These calculated values have been blurred a little, so none is exact

Within approximate HSE06, a complex of calcium at a gallium site and an indium atom occupying a gallium site in wurtzite GaN is found to have a pair binding energy (Ca_Ga(0) + In_Ga(0) → Ca_Ga–In_Ga(0)) of -0.35 eV.

Substitutional Cl on the S site and substitutional F on the S site side by side in 2H-MoS2 was studied in approximate HSE06, where its binding energy (positive if they attract) (Cl_S(0) + F_S(-1) → Cl_S–F_S(-1)) equals 0.84 eV.

Within approximate HSE06, a nearest-neighbor pair of Sr in place of one Hf atom and a N_O substitution in monoclinic HfO2 is found to have an energy lowering upon pairing, N_O(+4) + Sr_Hf(-2) → N_O–Sr_Hf(+2) of 2.67 eV.

Within approximate HSE06, Y at a site normally held by Al immediately neighbouring a single Hf atom replacing Al in wurtzite AlN (P63mc) is found to have a complex binding energy, Hf_Al(-1) + Y_Al(0) → Hf_Al–Y_Al(-1) of 0.82 eV.

Within approximate HSE06, the nearest-neighbour configuration of the H_i defect and Be at a site normally held by Ga in β-Ga2O3 is found to have a binding energy when E_F lies at the conduction band's bottom of 1.26 eV.

Within approximate HSE06, the Li_Mg-H_i pair in rock-salt MgO is found to have a binding energy (positive if they attract) (Fermi level at the conduction band's bottom) of -0.36 eV.

A complex of Mg in place of one Zn atom and a F atom at an interstitial site in InGaZnO4 (P2/m) (an ordered alloy) was studied in approximate HSE06 (remark: Mg_Zn–F_i can rearrange into a lower defect; F_i can rearrange into a lower defect), where its neutral binding energy equals 0.02 eV.

The Al_Si-Sn_Si complex in α-quartz SiO2 was studied in approximate HSE06, where its equilibrium binding energy at mid-gap equals 0.02 eV.

Within approximate HSE06, Ti at a Si site beside an O atom occupying a C site in 4H-SiC (P63mc) is found to have a binding energy of the +1 complex of 1.4 eV.

Within approximate HSE06, a Ga atom occupying a Ti site paired with Ga replacing a Ti atom in rutile (TiO2) (remark: sensitive to the host's soft mode; Ga_Ti–Ga_Ti can rearrange into a lower defect) is found to have a pair binding energy at total charge -2 of 0.03 eV.

Within approximate HSE06, the Zn monovacancy immediately neighbouring an empty Zn lattice site in zinc-blende ZnS (F-43m) (remark: v_Zn–v_Zn can rearrange into a lower defect) is found to have a binding energy (positive if they attract) (v_Zn(-2) + v_Zn(0) → v_Zn–v_Zn(-2)) of 0.57 eV.

C on B's site next to O on N's site in BN (F-43m) was studied in approximate HSE06, where its binding energy in the neutral charge state equals 3.28 eV.

Within approximate HSE06, a complex of Al on the Zr site and substitutional Ta on the Zr sublattice in monoclinic ZrO2 is found to have a binding energy for Al_Zr(-1) + Ta_Zr(0) → Al_Zr–Ta_Zr(-1) of 0.05 eV.

Within approximate HSE06, Ga on In's site next to Hf on In's site in bixbyite In2O3 (Ia-3) is found to have a binding energy (positive if they attract) (Fermi level at the host's own trapped hole's level) of -0.05 eV.

Within approximate HSE06, a nearest-neighbor pair of P replacing a Te atom and P on the Te site in sphalerite-type CdTe is found to have a stabilization energy of the pair in P_Te(-1) + P_Te(-1) → P_Te–P_Te(-2) of -0.65 eV.

Within approximate HSE06, F on O's site next to a vacancy of O in tetragonal SrTiO3 (remark: sensitive to the host's soft mode; the perfect host can distort, which the reference lacks) is found to have a complex binding energy for total charge +3 of -0.19 eV.

Within approximate HSE06, the Ag_Zn substitutional defect in the first coordination shell of the H_i defect in wurtzite ZnO is found to have a binding energy (positive if they attract) (Ag_Zn(-1) + H_i(+1) → Ag_Zn–H_i(0)) of 1.06 eV.

The Na_Ca-O_F complex in cubic CaF2 was studied in approximate HSE06, where its complex binding energy with E_F at the conduction band's bottom equals -0.76 eV.

The Al_Ge substitutional defect directly beside substitutional Ga on the Ge site in germanium was studied in approximate HSE06 (remark: Al_Ge–Ga_Ge(0) may not be converged), where its binding energy in the neutral charge state equals -0.69 eV.

Within approximate HSE06, Sn on Ga's site next to a vacancy of As in zinc-blende GaAs (remark: Sn_Ga–v_As(-1) can rearrange into a lower defect; Sn_Ga–v_As can rearrange into a lower defect; v_As can rearrange into a lower defect) is found to have a complex binding energy for total charge -1 of 1.34 eV.

Substitutional B on the Si site and an extra H atom between lattice sites side by side in HfSiO4 (I41/amd) was studied in approximate HSE06, where its energy gain upon B_Si(0) + H_i(+1) → B_Si–H_i(+1) equals 0.9 eV.

The Cu_i defect and the C_O substitutional defect side by side in α-Al2O3 was studied in approximate HSE06 (remark: C_O–Cu_i(+7) may not be converged; the host may rearrange around C_O–Cu_i(+7); C_O(+4) may not be converged; a level of C_O–Cu_i may be missing), where its fixed-charge binding energy for C_O(+4) + Cu_i(+3) → C_O–Cu_i(+7) equals -2.11 eV.

A complex of the Be-on-In substitution and Be occupying one In site at nearest-neighbour separation in zinc-blende InP (F-43m) was studied in approximate HSE06, where its binding energy (positive if they attract) (Fermi level at mid-gap) equals -0.63 eV.

Within approximate HSE06, Al on the Sc sublattice and the Al-on-Sc substitution side by side in cubic Sc2O3 (Ia-3) is found to have a binding energy (attraction positive) for Al_Sc(0) + Al_Sc(+1) → Al_Sc–Al_Sc(+1) of 0.26 eV.

Al on the Y sublattice directly beside Si substituting for Y in bixbyite Y2O3 was studied in approximate HSE06 (remark: the host may rearrange around Al_Y–Si_Y(+3)), where its charge-conserving binding energy for Al_Y(+1) + Si_Y(+2) → Al_Y–Si_Y(+3) equals 0.78 eV.

O on the N sublattice and B substituting for Si on neighbouring sites in Si2N2O (Cmc21) was studied in approximate HSE06, where its binding energy (positive if they attract) (B_Si(-1) + O_N(+1) → B_Si–O_N(0)) equals 1.52 eV.

Within approximate HSE06, the V_Ge-H_i complex in α-quartz GeO2 (remark: v_Ge–H_i can rearrange into a lower defect; v_Ge can rearrange into a lower defect) is found to have a pair binding energy at total charge -1 of 3.17 eV.

The first-neighbour pair formed by the Ga monovacancy and Zn substituting for Ga in zinc-blende GaP (F-43m) was studied in approximate HSE06 (remark: Zn_Ga–v_Ga(0) can rearrange into a lower defect; the host may rearrange around Zn_Ga–v_Ga(0); Zn_Ga–v_Ga can rearrange into a lower defect; v_Ga can rearrange into a lower defect), where its binding energy for Zn_Ga(-1) + v_Ga(0) + h⁺ → Zn_Ga–v_Ga(0) equals 0.57 eV.

The first-neighbour pair formed by Al at a site normally held by Si and substitutional Ge on the Si site in beta-Si3N4 was studied in approximate HSE06 (remark: Al_Si–Ge_Si(-3) has rearranged away from the named sites; some electrons of Al_Si–Ge_Si(-3) may be the host's own), where its pair binding energy at total charge -3 equals -0.7 eV.

Within approximate HSE06, a vacancy of Hf next to a vacancy of O in HfZrO4 (Pc) (an ordered alloy) (remark: the host may rearrange around v_Hf–v_O(+1); the host may rearrange around v_Hf(-1); v_Hf can rearrange into a lower defect) is found to have an association energy for v_Hf(-1) + v_O(+2) → v_Hf–v_O(+1) of 2.05 eV.

Zn replacing a Ga atom paired with a Ga vacancy in CuAu-I ordered InGaAs2 (an ordered alloy) was studied in approximate HSE06 (remark: Zn_Ga–v_Ga(-2) is lower with its parts further apart; the host may rearrange around Zn_Ga–v_Ga(-2); Zn_Ga–v_Ga can rearrange into a lower defect; v_Ga can rearrange into a lower defect), where its energy released by the reaction Zn_Ga(-1) + v_Ga(-1) → Zn_Ga–v_Ga(-2) equals -0.5 eV.

Within approximate HSE06, the first-neighbour pair formed by the Au_Si substitutional defect and one Bi atom in place of a host Si atom in diamond cubic Si is found to have a complex binding energy for total charge -1 of 1.19 eV.